Machine-learning estimates, not calculations

Task: estimate the surrogate r2SCAN+rVV10 result for nickel(100) on cesium peroxide (011) (remark: this method failed a lab check: work of separation).
Answer: separation work 0.53 J m-2

Q: What does surrogate r2SCAN+rVV10 give for rhodium(111) on hexagonal molybdenum ditelluride (0001) (remark: this method failed a lab check: work of separation)?
A: The separation work is 1.65 J m-2.

Task: estimate the surrogate r2SCAN+rVV10 result for LiGa(110) on nickel arsenide (10-11).
Answer: separation work 1.89 J m-2

Task: estimate the surrogate r2SCAN+rVV10 result for Sc3InN(110) on sodium(110).
Answer: separation work 0.87 J m-2

Q: What does surrogate r2SCAN+rVV10 give for Ce(111) on SiO2(0001) (quartz structure) (remark: this method failed a lab check: a work of adhesion's change between two substrates)?
A: The ideal work of separation (W_sep) is 0.42 J m-2.

Task: estimate the surrogate r2SCAN+rVV10 result for tantalum monoboride (010) on Zr3Te(110).
Answer: separation work 4.81 J m-2

Q: What does surrogate r2SCAN+rVV10 give for P63/mmc Nb2AlC(0001) on Fm-3m ScSe(100)?
A: The separation work is 2.4 J m-2.

Task: estimate the surrogate r2SCAN+rVV10 result for magnesium sulfide (100) on tin dioxide (110).
Answer: separation work 0.82 J m-2

Task: estimate the surrogate r2SCAN+rVV10 result for distrontium germanide (100) on gallium fluoride (01-12).
Answer: separation work 1.12 J m-2

Q: What does surrogate r2SCAN+rVV10 give for magnesium silicon arsenide (110) on manganese telluride (10-10)?
A: The separation work is 0.56 J m-2.

Q: What does surrogate r2SCAN+rVV10 give for Hf5Al3N(10-11) on RbYS2(10-14) (remark: this method failed a lab check: work of separation)?
A: The separation work is 1.23 J m-2.

Task: estimate the surrogate r2SCAN+rVV10 result for AuZn(110) on ruthenium dioxide (110).
Answer: separation work 1.82 J m-2

Q: What does surrogate r2SCAN+rVV10 give for ilmenite-type calcium stannate (10-14) on YNiBi(110)?
A: The separation work is 1.38 J m-2.

Task: estimate the surrogate r2SCAN+rVV10 result for niobium-germanium(100) on CuBS2(101) (remark: this method failed a lab check: work of separation).
Answer: separation work 2.65 J m-2

Task: estimate the surrogate r2SCAN+rVV10 result for pentatitanium trisilicide (10-11) on Nb3B2(100).
Answer: separation work 4.21 J m-2

Q: What does surrogate r2SCAN+rVV10 give for Pb(001) on WO3(010) (monoclinic tungsten trioxide structure) (remark: this method failed a lab check: a work of adhesion's change between two substrates)?
A: The ideal work of separation (W_sep) is 0.49 J m-2.

Q: What does surrogate r2SCAN+rVV10 give for ruthenium aluminide (111) on YAg(110)?
A: The separation work is 3.97 J m-2.

Task: estimate the surrogate r2SCAN+rVV10 result for barium zinc oxysulfide (011) on praseodymium oxytelluride (101).
Answer: separation work 1.26 J m-2

Q: What does surrogate r2SCAN+rVV10 give for titanium nitride (100) on LaMg2(110)?
A: The separation work is 1.69 J m-2.

Task: estimate the surrogate r2SCAN+rVV10 result for zirconium nitride (100) on tin(IV) fluoride (001) (remark: this method failed a lab check: work of separation).
Answer: separation work 2.82 J m-2

Q: What does surrogate r2SCAN+rVV10 give for Pd2Ge(10-10) on actinium(110)?
A: The separation work is 2.97 J m-2.

Q: What does surrogate r2SCAN+rVV10 give for Fm-3m VN(100) on Fm-3m SrSe(100) (remark: this method failed a lab check: work of separation)?
A: The separation work is 0.63 J m-2.

Task: estimate the surrogate r2SCAN+rVV10 result for Ti3InN(100) on V2B3(010).
Answer: separation work 6.6 J m-2

Task: estimate the surrogate r2SCAN+rVV10 result for LaZn5(0001) on scandium disilicate (110) (remark: this method failed a lab check: work of separation).
Answer: separation work 0.99 J m-2

Q: What does surrogate r2SCAN+rVV10 give for CoGa(110) on BST50(100) [perovskite (110)] (remark: this method failed a lab check: work of separation)?
A: The separation work is 1.09 J m-2.

Q: What does surrogate r2SCAN+rVV10 give for ZrCoBi(100) on lanthanum yttrium oxide (001)?
A: The separation work is 1.59 J m-2.

Q: What does surrogate r2SCAN+rVV10 give for vanadium pentoxide (001) on yttrium phosphate (100)?
A: The separation work is 0.54 J m-2.

Task: estimate the surrogate r2SCAN+rVV10 result for Cu2CdSiSe4(010) on silver thioarsenate (010).
Answer: separation work 0.66 J m-2

Q: What does surrogate r2SCAN+rVV10 give for ruthenium dioxide (101) on tungsten diselenide (0001) (remark: this method failed a lab check: work of separation)?
A: The separation work is 0.45 J m-2.

Q: What does surrogate r2SCAN+rVV10 give for Fm-3m NbC(100) on I4/mcm RbN3(101) (remark: this method failed a lab check: work of separation)?
A: The separation work is 0.58 J m-2.

Q: What does surrogate r2SCAN+rVV10 give for hafnium tritelluride (001) on chromium monoboride (021)?
A: The separation work is 2.15 J m-2.

Q: What does surrogate r2SCAN+rVV10 give for BaMoO3(100) on silver zinc tin sulfide (110) (remark: this method failed a lab check: work of separation)?
A: The separation work is 1.31 J m-2.